Approximate values from a learned model.

AlRhHoSi2 in I-4m2 was studied in ML-DFT (r2SCAN), where its energy of formation equals -0.89 eV/atom.

Within ML-r2SCAN+rVV10, Sr4HfO2 in Cmcm is found to have an estimated band gap of 0.00 eV.